According to ML-r²SCAN+U and HSE06, Cs2V4O9 (No. 122) has an electronic contribution to the dielectric constant of 3.2. According to ML-HSE06 with spin-orbit coupling where it matters, averaged at 300 K, over all directions, Au2CdSiTe4 (No. 31) has a direction-averaged hole mass from HSE06 of 0.4 m0. According to ML-r2SCAN, MgAuAl (No. 216) has a ħω_p of 8.1 eV. According to ML-r2SCAN, a neutral O vacancy in Pb2Zr6O13 (C2/m) (O-rich) has an energy of formation of 5.5 eV. According to ML-r2SCAN, Sr2P3RhSn4 (No. 12) has a ħω_p of 3.0 eV. At the ML-r2SCAN level, a-SiO2/a-HfO2 (oxide layer: 50% B + 50% Ta) (remark: a learned potential made the glass; this method failed a lab check; the HfO2 is largely crystalline) shows a Vth shift of -0.22 V. At the ML-r²SCAN with HSE06 band edges level, vanadium on the In site in PrInO3 (praseodymium indate) (No. 62) (defect formation energy minimized over growth conditions) (remark: further charges may be stable) shows an energy of defect formation with the Fermi level at the gap centre of 0.1 eV. According to ML-r²SCAN+rVV10, Li4Zr2Sc3Te6Se2 (No. 107) has a predicted VBM–CBM gap of 0.0 eV. At the ML-HSE06 level, Ba12Ni2PdAu3 (No. 160) shows a predicted VBM–CBM gap of 0.0 eV. At the ML-r²SCAN+rVV10 level, Pd(111) on Sc-ended ScB2(0001) (aluminium diboride structure) (remark: this method failed a lab check) shows a reversible work per unit area to separate the interface into two free surfaces of 5.0 J/m^2. At the ML-r²SCAN+rVV10 level, the (101) Er3AlC3 surface (No. 51) shows a surface energy γ of 1.6 J/m^2. According to ML-r²SCAN+rVV10, a film of Rh2P(110) on α-W(110) (remark: this method failed a lab check) has a work per unit area to separate the interface into two free surfaces of 4.7 J/m^2. According to ML-r2SCAN, YB8 (No. 139) has an E_form of -0.3 eV/atom. According to ML-r²SCAN+rVV10 with HSE06 band edges, P41212 Ti5Si4(001) on P63/mmc BN(0001) (remark: this method failed a lab check) has a barrier height ΦBn of 1.9 eV. At the ML-r²SCAN+rVV10 with HSE06 band edges level, the K2Se(111)/PbZrO3(001) heterojunction shows a VBM of K2Se relative to PbZrO3 of 0.7 eV. According to ML-r2SCAN, Zr3Sc3Sn2N8 (No. 217) has a predicted VBM–CBM gap of 0.0 eV.